Surrogate-model predictions for real and hypothetical materials (not first-principles results)

ML-r2SCAN with hybrid band edges gives ZrO$_{2}$ in contact with 4H-SiC (remark: a learned potential made the glass; this method failed a lab check) a conduction band offset (barrier for electrons) of 0.28 eV. an ML model of a dielectric-dependent hybrid + SOC predicts that the LaInO$_{3}$/Ca$_{0.5}$Sr$_{0.5}$ZrO$_{3}$ heterojunction grown on Ba$_{0.5}$Pb$_{0.5}$Hf$_{0.75}$Sn$_{0.25}$O$_{3}$(001) (remark: this method failed a lab check) has a valence band discontinuity ΔE$_{v}$ (positive if higher in LaInO$_{3}$) of 0.63 eV. ML-HSE06 hybrid DFT gives LiCuB$_{2}$O$_{4}$ (P-3m1) a predicted VBM–CBM gap of 4.00 eV. ML-r2SCAN meta-GGA predicts that Sr$_{2}$Sc$_{2}$(Al$_{2}$O$_{5}$)(AlO$_{3}$)$_{2}$ (C2/c) has a hole effective mass m$_{p}$* of 3.7 mₑ. ML-r2SCAN meta-GGA predicts that calcium platinum zinc phosphide (Ca$_{3}$Pt$_{2}$Zn$_{2}$P$_{4}$) (P-3m1) has a shear modulus μ of 43.8 GPa. ML-r2SCAN+rVV10 gives Fm-3m Pt(111) on a P-3m1 MgO$_{2}$H$_{2}$(0001) substrate (remark: this method failed a lab check) a work of separation of 0.48 J/m2. ML-r2SCAN+rVV10 with HSE06 band edges predicts that Fm-3m KI(100) deposited on I4/mmm Ba$_{2}$ZnN$_{2}$(110) has a valence band discontinuity ΔE$_{v}$ (positive if higher in KI) of -2.32 eV. ML-r2SCAN with HSE06 band edges predicts that PdAs$_{2}$/Si(110) (remark: this method failed a lab check) has an electron injection barrier of 0.60 eV. ML-r2SCAN+rVV10 with HSE06 band edges gives P63/mmc Dy(0001) on I-42d CuGaTe2(103) (remark: this method failed a lab check; 4f levels left out) an electron injection barrier of 0.60 eV. ML-HSE06 hybrid DFT gives P$_{5}$H$_{8}$N$_{2}$O (P-1) a predicted VBM–CBM gap of 3.67 eV. ML-HSE06 hybrid DFT gives V$_{Cd}$ in CdSiAsN (I2$_{1}$2$_{1}$2$_{1}$) (remark: further charges may be stable) a transition level ε(+1/0) measured from the VBM of 0.19 eV. ML-r2SCAN on a learned potential's paths gives Si diffusion via vacancies in Zr$_{4}$GeSi$_{7}$ (I2$_{1}$2$_{1}$2$_{1}$) (path: the easiest) an E$_{m}$ of 0.48 eV. ML-r2SCAN meta-GGA predicts that a-Al$_{2}$O$_{3}$-SiO$_{2}$-Y$_{2}$O$_{3}$-TiO$_{2}$ (molar ratio 30.5:48.2:11.3:9.9) (remark: a learned potential made the glass) has an energy of formation of -3.17 eV/atom. an ML model of the study of a defect (r2SCAN+rVV10, against HSE06's band edges) gives As$_{Te}$ in Cd$_{4}$Te$_{2}$SeS (I-42m) (remark: further charges may be stable) a mid-gap defect formation energy in the most favourable chemical-potential limit of 0.70 eV. ML-r2SCAN on a learned potential's paths gives N migration by the interstitial mechanism in Nb38WN20 (P1) (path: the easiest) an E$_{m}$ of 2.29 eV. ML-r2SCAN+rVV10 gives In2SnS5 (P-1) a bulk modulus K of 44.9 GPa.